# Machine-learning estimates for real and hypothetical materials (not first-principles results)

At the ML-DFT (r2SCAN) level, the Pd-Ga compound PdGa<sub>2</sub> (Imma) shows a phonon-limited resistivity at 300 K of 16.8 μΩ cm.